# Approximate values from a learned model for materials that may not exist (not calculations)

formula & symmetry & system & theory & remark & result \\
\hline
monoclinic GeIrTe & P2₁/c, #14 & - & ML-r2SCAN, over all directions & - & conduction-band effective mass 0.8 mₑ \\
crystalline V₃Ag gate on ZrO₂ & - & - & ML-r2SCAN & a learned potential made the glass; this method failed a lab check & effective work function 3.7 eV \\
amorphous Zn47Ga45Bi8 oxide & - & - & ML-r2SCAN+rVV10 & a learned potential made the glass & mass density 5.7 g cm⁻³ \\
tetragonal NiNdO₂ & P4/mmm, #123 & (001)-oriented surface & ML-r2SCAN+rVV10 & - & electron work function 3.1 eV \\
cubic UPr₃N & Pm3̄m, #221 & - & ML-r2SCAN & - & heat of formation -0.5 eV/atom \\
tetragonal Sc₃Te₂Se & I4/mmm, #139 & (110)-oriented surface & ML-r2SCAN+rVV10 & - & surface energy per unit area 0.5 J m-2 \\
aluminum containing dissolved arsenic at 900 kelvin & - & - & ML-r2SCAN & - & Gibbs free energy of grain boundary segregation -0.5 eV \\
cubic La₂Zr₂O₇ (110) on top of orthorhombic ZrGeTe₄ (010) & - & - & ML-r2SCAN+rVV10 with HSE06 band edges & - & valence band offset (La₂Zr₂O₇ relative to ZrGeTe₄) -2.3 eV \\
trigonal H₂TiMo₃O₁₂ & P321, #150 & - & ML-r2SCAN & - & r2SCAN electronic dielectric constant 3.6 \\
orthorhombic SiTcN₂ & Pmmn, #59 & - & ML-r2SCAN & - & incompressibility 276 GPa \\
a-As₄₃Sb₇Si₄Se₃₃Te₁₃ & - & - & an ML model of a learned potential & - & mass density 4.6 g cm⁻³ \\
a-Si₁₀S₃₇Se₅₃ & - & - & ML-r2SCAN with HSE06's shift & a learned potential made the glass; this method failed a lab check & estimated band gap energy by the Tauc method 1.8 eV \\